Values estimated by a neural network for known or invented materials (not simulated directly)

| compound | functional | remark | WF_eff [eV] |
|---|---|---|---|
| largely disordered PtLa/amorphous HfO₂ interface | ML-DFT-r2SCAN | a learned potential made the glass; this method failed a lab check | 3.4 |